Estimated by a model fitted to DFT

compound	symmetry	system	method	complex binding energy ((Br_O-F_O)^•••• formed from Br_O^••• + F_O^•, energy released on pairing) [eV]
monoclinic HfO2	P21/c, #14	Br at the O position paired with F at the O position (BrO–FO)	surrogate HSE06	-0.46